Estimates, from a fitted model

# ML-estimated Debye temperature [K]
Ni3PbN (Pm-3m): 249
ZrGePd2: 225
NiNb2Ca3O9: 536
Zr2La3B2N3: 392
TaSeO: 222
ZrH6Br6O20: 257
Rh3Fe: 432
GaZrCo2: 402
CoMg2O4: 612
Ir0.72Co0.28O2: 437
Co0.58Cu0.11Ni0.33Pt0.98: 303
Rh23Si6: 358
Ce4SnO7: 347
NbAlFe2: 578
Rh3Ti2: 348
NiP10: 454